These calculated values have been blurred a little, so none is exact

With approximate HSE06, we obtain for the Ga_Hf substitutional defect immediately neighbouring one Ga atom in place of a host Hf atom in HfZrO4 (space group Pc) (an ordered alloy) (remark: the host may rearrange around Ga_Hf–Ga_Hf(+1); a lower state of Ga_Hf–Ga_Hf(+1) may be missing; the host may rearrange around Ga_Hf–Ga_Hf(0)) a thermodynamic charge transition level (+1/0) from the valence band of 0.67 eV. Calculations on interstitial Zr in the +2 charge state in Si3N4 (space group P63/m) (β-phase, unpaired electrons: 2) with approximate r2SCAN yield an energy barrier for diffusion (excluding formation) (along [0 0 1]) of 0.27 eV. With approximate HSE06, we obtain for substitutional In on the Hf site and substitutional C on the O site on neighbouring sites in monoclinic HfO2 a binding energy (positive if they attract) (C_O(-2) + In_Hf(-1) → C_O–In_Hf(-3)) of -0.32 eV. Calculations on Sc on Si's site next to interstitial H in 4H-SiC with approximate HSE06 yield a transition level above valence band (0/-2) of 2.28 eV. With approximate HSE06, we obtain for a P_Si substitution in hafnon (HfSiO4) (remark: some electrons of P_Si(-3) may be the host's own; some electrons of P_Si(-5) may be the host's own; P_Si(-5) may not be converged) a transition level for -3/-5 relative to the VBM of 6.42 eV. Calculations on Be at a Ga site in wurtzite GaN with approximate HSE06 yield a position of the 0/-1 level above the VBM of 0.36 eV.